Output of a DFT surrogate for real and hypothetical materials (not calculations):

We ran ML-r2SCAN on the (001) surface of Au3InBiSb (gold indium bismuth antimonide) [P21/m] and found that its surface energy is 0.48 J/m². When PbSnSe2F [P4/nmm] is calculated with ML-HSE06, the estimated band gap is 0.00 eV. We ran ML-LDA on Ca4N2F [R-3m] and found that its estimated band gap is 0.00 eV. When CaSb2O6 (10-12) (P-31m) contacted by V3B4 (001) (Immm) is calculated with ML-r²SCAN+rVV10 with HSE06 band edges (remark: this method failed a lab check), the electron barrier is 0.29 eV. We ran ML-r²SCAN with HSE06 band edges on the Sn self-interstitial in SnHfO4 (tin hafnium oxide) [I41md] (at the allowed chemical potentials that minimize its formation energy) (remark: further charges may be stable) and found that its formation energy with Fermi level in mid gap is 1.32 eV. When SrVO(PO4) [C2/c] is calculated with ML-r²SCAN+U and HSE06, the static permittivity is 14.3. We ran ML-r²SCAN+rVV10 on Cs16Na8Co7As15 (cesium sodium cobalt arsenide) [Cm] and found that its hole mass is 6.8 m_e. We ran ML-r²SCAN+rVV10 on the (001) surface of NdSbOSe2 [P4/nmm] (remark: 4f levels left out) and found that its ionization potential is 5.13 eV. When intermetallic YAu2Zn6 [P4/mmm] is calculated with ML-r2SCAN, the plasma frequency is 6.58 eV. We ran ML-r2SCAN on La6PdAu2N (lanthanum palladium gold nitride) [P21/c] and found that its estimated band gap is 0.00 eV. When Rb2TlCrF6 (rubidium thallium chromium fluoride) [R-3m] is calculated with ML-r²SCAN+U and HSE06, the static permittivity is 10.4. We ran ML-r2SCAN on the a-Al2O3/largely disordered MoTl interface, with 2 interfacial O atoms per nm² (remark: a learned potential made the glass) and found that its unrelaxed work of separation is 1.36 J/m². When amorphous Al37B33Si15Ca15 oxide is calculated with ML-r²SCAN+rVV10 (remark: a learned potential made the glass), the Young's modulus is 72 GPa. We ran an ML model of the study of a defect (r²SCAN, against HSE06's band edges) on a Na-on-Sr substitution in Sr3Ti2O7 (strontium titanium oxide) [I4/mmm] (remark: further charges may be stable) and found that its defect's formation energy in mid-gap, under the growth that favours it is 0.47 eV. We ran ML-HSE06 on Ag2MgGeO4 [Pc] and found that its estimated band gap is 2.13 eV. We ran ML-HSE06 on non-crystalline Al–Si–Ta–Y–O–N (14.5 at.% Al, 13.7 at.% Si, 6.7 at.% Ta, 2.2 at.% Y, 50.3 at.% O and 12.6 at.% N) (remark: a learned potential made the glass) and found that its estimated gap with tail states is 4.05 eV.